ML estimates for known or invented materials (not simulated directly):

Crystal	Symmetry	Method	Debye temperature [K]
Si5RuZn4	P4/mmm, tetragonal	ML-DFT (r2SCAN)	386